Learned estimates of DFT results:

* Sr2Sc2Se5 (C2/c): ML-HSE06 hybrid DFT predicted band gap 2.19 eV
* Ca4PAt5 (#12): ML-HSE06 hybrid DFT predicted band gap 2.67 eV
* In6Te5Bi (#189): ML-HSE06 hybrid DFT predicted band gap 0.00 eV
* BaTa2O6 (#63): ML-HSE06 hybrid DFT predicted band gap 4.33 eV
* BaCe2Se2F4 (#139): ML-HSE06 hybrid DFT predicted band gap 2.10 eV
* Ba3La9Sc2Ir12O37 (#6): ML-HSE06 hybrid DFT predicted band gap 0.23 eV
* SrAsSe3 (#14): ML-HSE06 hybrid DFT predicted band gap 2.42 eV
* RuAlSb (#64): ML-HSE06 hybrid DFT predicted band gap 0.00 eV
* Sr3CaTi2Re2O12 (#129): ML-HSE06 hybrid DFT predicted band gap 1.11 eV
* FeHTa2O7 (#14): ML-HSE06 hybrid DFT predicted band gap 3.74 eV
* Tl2WO4 (#2): ML-HSE06 hybrid DFT predicted band gap 3.68 eV
* BaZnOTe (#156): ML-DD-r²SCANH with spin-orbit coupling predicted band gap 3.17 eV
* C4F4O4 (Pc): ML-HSE06 hybrid DFT predicted band gap 6.17 eV
* MgSnCl6 (P-31m): ML-HSE06 hybrid DFT predicted band gap 4.17 eV
* BaAl4O7 (Pnma): ML-HSE06 hybrid DFT predicted band gap 5.94 eV
* LaMgAgAs2 (#156): ML-G0W0 with spin-orbit coupling predicted band gap 1.31 eV
* Mg2BeTe3O12 (#82): ML-HSE06 hybrid DFT predicted band gap 3.67 eV
* Al4C2SeS (#7): ML-HSE06 hybrid DFT predicted band gap 3.14 eV
* CaZnP4 (#76): ML-HSE06 hybrid DFT predicted band gap 1.78 eV
* Ag11Te3PSe7 (#47): ML-HSE06 hybrid DFT predicted band gap 0.00 eV
* Mg2Si2C2O3 (#164): ML-HSE06 hybrid DFT predicted band gap 3.26 eV
* CrPaO5 (P21/c): ML-HSE06+D3 predicted band gap 2.20 eV
* Na2Li2CoSeO6 (#5): ML-HSE06 hybrid DFT predicted band gap 3.44 eV
* MgZn2In6S12 (Fd-3m): an ML model of an optimally tuned hybrid with spin-orbit coupling predicted band gap 2.39 eV